{"formula": "Cu₂Sr₅O₈", "sg": "I4/mmm", "xc": "ML-DFT-r2SCAN", "universal elastic anisotropy (AU)": 1.39}
{"formula": "Sn2(InF4)F3", "sg": "Pnma", "xc": "ML-r2SCAN+rVV10", "universal elastic anisotropy (AU)": 1.28}
{"formula": "InPrSr₂Se₅", "sg": "P1̄", "xc": "ML-r2SCAN+rVV10", "universal elastic anisotropy (AU)": 0.57}
{"formula": "Lu6HfZr2B7N3", "sg": "P-3m1", "xc": "ML-DFT-r2SCAN", "universal elastic anisotropy (AU)": 0.143}